A fitted model's guesses for possibly hypothetical materials (not first-principles results):

the monoclinic Ba5 O9 Sn2(001) surface [C2, #5] was studied in ML-DFT-r2SCAN, where its specific surface energy equals 0.65 J/m².

the monoclinic Al2 Ge1 O11 P4(310) surface [C2, #5] was studied in ML-DFT-r2SCAN, where its specific surface energy equals 0.59 J/m².